Estimates, from a fitted model

# ML-estimated formation enthalpy [eV atom⁻¹]; ML-estimated melting temperature T_m [K]; ML-estimated thermal conductivity λ [W/(m K)]; ML-estimated highest phonon frequency [cm⁻¹]; ML-estimated bulk modulus [GPa]
GeO (germanium monoxide) | -1.41 1023 6.4 570 39.6
Ge$_7$W$_3$ | 0.01 1741 18 270 182
Rb$_2$TiF$_6$ (rubidium hexafluorotitanate) | -3.44 849 1.6 640 24.2
MgNa$_2$O$_5$S | -2.29 1224 2.3 1300 61
AuBi$_3$ | 0.01 581 12 110 54
PdV$_2$ | -0.15 1716 25 320 192
Br$_6$Cl$_{10}$MgPb$_2$Rb$_{10}$ | -1.93 811 0.37 230 15.8
CuLi$_2$Se$_2$ | -0.88 1016 5.7 360 41.0
La3RhS6 | -1.95 1776 1.4 350 84
cubic Mg$_{0.36}$Fe$_{0.64}$S (No. 225) | -0.90 1455 2.6 370 75
LuO | -3.09 2809 26 380 168
Mn$_2$N (dimanganese nitride) | -0.38 1545 10 580 144
Au2S3 | 0.00 761 3.1 410 30.5
Ca$_4$Eu$_3$H$_{14}$ | -0.68 1128 4.3 1300 40.9
KAg2 | -0.02 800 57 160 35.8
H$_4$N$_2$OZr | -1.01 884 3.4 3100 43.9